Machine-learning estimates, not calculations

ML-r²SCAN+rVV10 gives cubic TiRu(100) on top of hexagonal Ti5Si3(0001) a work of separation of 4.42 J/m².
ML-r²SCAN+rVV10 predicts that fcc Co(111) on top of orthorhombic AlInN2(110) [wurtzite (10-10)] (remark: this method failed a lab check: work of separation) has a work of separation of 2.08 J/m².
ML-r²SCAN+rVV10 predicts that Pnma NiGe(001) on F-43m CdS(110) (remark: this method failed a lab check: work of separation) has a work of separation of 0.95 J/m².
ML-r²SCAN+rVV10 gives orthorhombic KAuO2(001) on top of orthorhombic CaSO4(001) a work of separation of 0.33 J/m².
ML-r²SCAN+rVV10 predicts that cubic BaS(100) on top of cubic PbTe(100) has a work of separation of 0.71 J/m².
ML-r²SCAN+rVV10 predicts that 413 MAX phase AlTi4N3(0001) on top of C15 YNi2(100) has a work of separation of 4.08 J/m².
ML-r²SCAN+rVV10 predicts that Pm-3m LaSn3(111) on Pm-3m TiTc(111) has a work of separation of 3.02 J/m².
ML-r²SCAN+rVV10 predicts that rutile IrO2(110) on top of rhombohedral Ba2BiSbO6(01-12) (remark: this method failed a lab check: work of separation) has a work of separation of 1.26 J/m².
ML-r²SCAN+rVV10 gives orthorhombic Ru2Si(001) on top of hexagonal Hf2S(10-12) a work of separation of 4.3 J/m².
ML-r²SCAN+rVV10 predicts that monoclinic Lu2WO6(001) on top of wolframite InNbO4(010) has a work of separation of 1.8 J/m².
ML-r²SCAN+rVV10 gives rock-salt PaAs(100) on top of body-centered tetragonal In(101) a work of separation of 1.11 J/m².
ML-r²SCAN+rVV10 gives F-43m BeS(110) on Fm-3m Xe(111) a work of separation of 0.13 J/m².
ML-r²SCAN+rVV10 gives β-ThCl4(101) on top of cubic Ge(111) a work of separation of 0.4 J/m².
ML-r²SCAN+rVV10 predicts that hexagonal Zr5Al3C(10-10) on top of tetragonal LaCuOS(001) (remark: this method failed a lab check: work of separation) has a work of separation of 2.48 J/m².
ML-r²SCAN+rVV10 predicts that cubic TiW(100) [bcc (100)] on top of C15 YNi2(100) has a work of separation of 3.88 J/m².
ML-r²SCAN+rVV10 predicts that rock-salt TbAs(100) on top of tetragonal CoSn2(101) has a work of separation of 0.98 J/m².